Estimated by a model fitted to DFT

With ML-r²SCAN+rVV10, we obtain for orthorhombic ZrGe (001) with a hexagonal Re (101̄1) overlayer a separation work of 3.97 J m⁻².
With ML-r²SCAN+rVV10, we obtain for cubic K (110) with a cubic HfMo₂ (100) overlayer a separation work of 1.19 J m⁻².
Calculations on the ZnWO₄ (010)–Ga (010) interface with ML-r²SCAN+rVV10 (remark: this method failed a lab check: a work of adhesion's change between two substrates) yield an ideal work of separation (W_sep) of 0.54 J m⁻².
With ML-r²SCAN+rVV10, we obtain for cubic PrH₂ (111) with a tetragonal RuO₂ (100) overlayer a separation work of 3.62 J m⁻².
With ML-r²SCAN+rVV10, we obtain for the Ru-terminated RuSi (111)–Os (0001) interface (remark: this method has passed no lab check, and failed one on pairs that react) an ideal work of separation (W_sep) of 4.3 J m⁻².
Calculations on tetragonal Sr₄As₂O (001) with a tetragonal TaMoN (001) overlayer with ML-r²SCAN+rVV10 (remark: this method failed a lab check: work of separation) yield a separation work of 0.83 J m⁻².
Calculations on hexagonal Lu (101̄1) with a cubic Ir (110) overlayer with ML-r²SCAN+rVV10 yield a separation work of 5.59 J m⁻².
Calculations on cubic TiTc (100) with a tetragonal HfH₂ (101) overlayer with ML-r²SCAN+rVV10 yield a separation work of 3.78 J m⁻².
Calculations on orthorhombic CaAg (111) with a tetragonal TiGa₃ (101) overlayer with ML-r²SCAN+rVV10 yield a separation work of 1.91 J m⁻².
Calculations on trigonal TiSe₂ (0001) with a tetragonal CoPt (001) overlayer with ML-r²SCAN+rVV10 yield a separation work of 1.67 J m⁻².
With ML-r²SCAN+rVV10, we obtain for cubic LiGa (110) with a cubic ZrMo₂ (110) overlayer a separation work of 2.99 J m⁻².
Calculations on the polar orthorhombic hafnia-structured ZrO₂ (100)–Y (0001) interface with ML-r²SCAN+rVV10 (remark: this method failed a lab check: a work of adhesion's change between two substrates) yield an ideal work of separation (W_sep) of 2.48 J m⁻².